Estimated by a model fitted to DFT

Ce (111) on top of CaF₂ (111) by ML-predicted r²SCAN+rVV10 (remark: this method failed a lab check: a work of adhesion's change between two substrates) -> work of separation W_sep 0.66 J m-2
orthorhombic YGe (001) deposited on MAX-phase Zr₂InN (0001) by ML-predicted r²SCAN+rVV10 -> work of separation W_sep 2.7 J m-2
orthorhombic Ta₃S₂ (010) deposited on cubic LiCl (100) by ML-predicted r²SCAN+rVV10 (remark: this method failed a lab check: work of separation) -> work of separation W_sep 0.24 J m-2
WC-type MoP (101̄1) deposited on α2-Ti₃Al (101̄0) by ML-predicted r²SCAN+rVV10 -> work of separation W_sep 4.35 J m-2